Rough figures, taken from calculations and perturbed at random

Calculations on a Ca-on-Al substitution paired with a B-on-Al substitution in w-AlN with approximate HSE06 yield a pairing energy (positive means attraction) for B_Al^0 + Ca_Al^0 -> (B_Al-Ca_Al)^0 of 0.61 eV. Calculations on interstitial O paired with a Hf-on-In substitution in monoclinic InGaZnO4 [P2/m, No. 10] (ordered arrangement of the alloy atoms) with approximate HSE06 yield a pairing energy (positive means attraction) for Hf_In^+ + O_i^+ -> (Hf_In-O_i)^2+ of 0.07 eV. With approximate HSE06, we obtain for N migration by the interstitial mechanism in TiO2 [I41/amd] (anatase, charge +3) a migration barrier in all three dimensions of 2.04 eV. With approximate HSE06, we obtain for the As vacancy paired with a Be-on-Al substitution in zincblende AlAs a pairing energy (positive means attraction) for neutral pair from neutral constituents of 1.81 eV. Calculations on a Cd-on-Ga substitution paired with a C-on-N substitution in wurtzite GaN with approximate HSE06 yield a pairing energy (positive means attraction) for C_N^+ + Cd_Ga^+ -> (C_N-Cd_Ga)^2+ of 3.22 eV. With approximate HSE06, we obtain for a N-on-O substitution paired with an Al-on-Mg substitution in rocksalt MgO (remark: Al_Mg–N_O(+4) may not be converged) a transition level ε(4+/2+) measured from the VBM of 0.12 eV. Calculations on a Ta-on-Hf substitution paired with an Al-on-Zr substitution in monoclinic HfZrO4 [Pc, No. 7] (ordered arrangement of the alloy atoms) with approximate HSE06 yield a pairing energy (positive means attraction) for Al_Zr^- + Ta_Hf^+ -> (Al_Zr-Ta_Hf)^0 of 0.25 eV. With approximate r2SCAN, we obtain for interstitial Cu (Cu_i) diffusion in orthorhombic Si2N2O [Cmc21, No. 36] (orthorhombic, q = +1) a migration barrier along [0 0 1] of 0.09 eV. With approximate HSE06, we obtain for the N vacancy paired with a Mg-on-B substitution in cubic BN [F-43m, No. 216] (remark: v_N can rearrange into a lower defect) a pairing energy (positive means attraction) for Mg_B^- + V_N^2+ -> (Mg_B-V_N)^+ of 3.71 eV. With approximate HSE06, we obtain for a P-on-Si substitution paired with a Mg-on-Si substitution in beta-Si3N4 [P63/m, No. 176] a transition level ε(-/3-) measured from the VBM of 4.62 eV. With approximate r2SCAN, we obtain for F migration by the vacancy mechanism in Al2O3 [R-3c] (corundum, on O's site, paired with a vacancy of O, charge +1) (remark: At the highest saddle the closed shell isn't the lowest electronic state) a migration barrier in all three dimensions of 4.34 eV. Calculations on a Si antisite on the C site paired with a S-on-C substitution in 4H-SiC with approximate HSE06 yield a pairing energy (positive means attraction) for S_C^0 + Si_C^0 -> (S_C-Si_C)^0 of -0.22 eV. With approximate HSE06, we obtain for a N-on-O substitution paired with an Al-on-Y substitution in C-type Y2O3 a pairing energy (positive means attraction) for neutral pair from neutral constituents of 0.6 eV. Calculations on the Zn vacancy paired with a N-on-Te substitution in zincblende ZnTe with approximate HSE06 (remark: N_Te–v_Zn(+1) can rearrange into a lower defect; the host may rearrange around N_Te–v_Zn(+1); N_Te–v_Zn can rearrange into a lower defect) yield a pairing energy (positive means attraction) for N_Te^- + V_Zn^0 + 2 h⁺ -> (N_Te-V_Zn)^+ of 0.73 eV. With approximate HSE06, we obtain for interstitial Ta (Ta_i) diffusion in cubic In2O3 [Ia-3, No. 206] (bixbyite, q = +5) (remark: In r2SCAN a form with the displaced host atom further from the guest, or the host further rearranged, lies up to 1.2 eV below the lowest compact form) a migration barrier in all three dimensions of 1.92 eV. Calculations on a S substitutional paired with a C substitutional in diamond cubic Si with approximate HSE06 yield a pairing energy (positive means attraction) for Fermi energy at the conduction band edge of 1.05 eV. With approximate HSE06, we obtain for a Ti-on-Hf substitution paired with a N-on-O substitution in m-HfO2 a transition level ε(2+/-) measured from the VBM of 1.77 eV. Calculations on a Zn-on-Ga substitution paired with a Cu-on-Ga substitution in zincblende GaAs with approximate HSE06 yield a transition level ε(-/2-) measured from the VBM of 0.4 eV. With approximate r2SCAN, we obtain for V_Ta-mediated Ag_Ta diffusion in cubic Ta [Im-3m, No. 229] (bcc) a migration barrier in all three dimensions of 1.09 eV. Calculations on a Si-on-Ga substitution paired with a Cl-on-O substitution in β-Ga2O3 [C2/m, No. 12] with approximate HSE06 yield a pairing energy (positive means attraction) for neutral pair from neutral constituents of -1.2 eV. With approximate HSE06, we obtain for Li at an interstitial site paired with a S-on-O substitution in low quartz (SiO2) (remark: S_O–Li_i(+1) is lower with its parts further apart) a pairing energy (positive means attraction) for S_O^0 + Li_i^+ -> (S_O-Li_i)^+ of -0.62 eV.